Calculated results with some random noise added

When Be on C's site next to a vacancy of C in C in Fd-3m is calculated with approximate hybrid DFT (HSE06), the pair binding energy (positive means attraction) for Be$_\text{C}^{0}$ + V$_\text{C}^{0}$ → (Be$_\text{C}$–V$_\text{C}$)$^{0}$ is 5.11 eV. We ran approximate hybrid DFT (HSE06) on the N$_\text{O}$-V$_\text{Al}$ complex in θ-aluminum(III) oxide in C2/m, monoclinic (remark: N_O–v_Al(+2) can rearrange into a lower defect; N_O–v_Al can rearrange into a lower defect) and found that its trap depth E$_{c}$ − E$_{t}$ (+3/+2) is 4.49 eV.